Surrogate-model predictions

With ML-r2SCAN+rVV10, we obtain for cubic YH$_{2}$(110) on a face-centered cubic Pt(110) substrate a work of separation W$_{sep}$ of 4.12 J m⁻². Calculations on CsCl-type YAg(100) on a tetragonal NbPd$_{3}$(101) substrate with ML-r2SCAN+rVV10 yield a work of separation W$_{sep}$ of 3.74 J m⁻². Calculations on hexagonal Pt$_{2}$Si$_{3}$(0001) on a trigonal Ti$_{6}$O(0001) substrate with ML-r2SCAN+rVV10 yield a work of separation W$_{sep}$ of 4.24 J m⁻². With ML-r2SCAN+rVV10, we obtain for cubic Fe(110) on a cubic KCl(110) substrate (remark: this method failed a lab check: work of separation) a work of separation W$_{sep}$ of 0.45 J m⁻². With ML-r2SCAN+rVV10, we obtain for cubic HfN(100) on a cubic Mo$_{3}$Si(110) substrate a work of separation W$_{sep}$ of 3.42 J m⁻². With ML-r2SCAN+rVV10, we obtain for Fm-3m Pt(111) on P42/mbc SeO2(100) (remark: this method failed a lab check: work of separation) a work of separation W$_{sep}$ of 0.6 J m⁻². Calculations on D019 Ti$_{3}$Al(10-10) on an orthorhombic PtGe(001) substrate with ML-r2SCAN+rVV10 yield a work of separation W$_{sep}$ of 3.58 J m⁻². Calculations on bcc Cs(111) on a face-centered cubic Au(111) substrate with ML-r2SCAN+rVV10 yield a work of separation W$_{sep}$ of 1.19 J m⁻². Calculations on cubic LaSn$_{3}$(100) on a tetragonal WO$_{3}$(001) substrate with ML-r2SCAN+rVV10 (remark: this method failed a lab check: work of separation) yield a work of separation W$_{sep}$ of 1.35 J m⁻². Calculations on rutile-type RuO$_{2}$(100) on a cubic PdCu$_{3}$(110) substrate with ML-r2SCAN+rVV10 yield a work of separation W$_{sep}$ of 1.98 J m⁻². With ML-r2SCAN+rVV10, we obtain for trigonal HfS$_{2}$(0001) on a rhombohedral Sb$_{2}$Te$_{2}$Se(0001) substrate a work of separation W$_{sep}$ of 0.25 J m⁻². With ML-r2SCAN+rVV10, we obtain for orthorhombic AlGaN$_{2}$(010) [wurtzite (10-10)] on an orthorhombic Ag$_{2}$SeO$_{4}$(001) substrate a work of separation W$_{sep}$ of 1.65 J m⁻². With ML-r2SCAN+rVV10, we obtain for α-Ta(100) on a cubic VN(100) substrate a work of separation W$_{sep}$ of 3.57 J m⁻². With ML-r2SCAN+rVV10, we obtain for cubic NiAl(110) on a rhombohedral RbLuSe$_{2}$(11-20) substrate (remark: this method failed a lab check: work of separation) a work of separation W$_{sep}$ of 0.75 J m⁻². Calculations on cubic YH$_{2}$(111) on a pyrochlore Bi$_{2}$Ir$_{2}$O$_{7}$(111) substrate with ML-r2SCAN+rVV10 yield a work of separation W$_{sep}$ of 3.71 J m⁻². Calculations on rhombohedral YI$_{3}$(0001) on a hexagonal ZnS(10-10) substrate with ML-r2SCAN+rVV10 yield a work of separation W$_{sep}$ of 0.21 J m⁻².